{"formula": "ZnO (10-10) with a ZrPd3 overlayer", "xc": "ML-r²SCAN", "areal energy density of the interface [J/m^2]": 0.20}
{"formula": "ZrRuSi on AlSb(110)", "xc": "ML-r²SCAN", "areal energy density of the interface [J/m^2]": 1.00}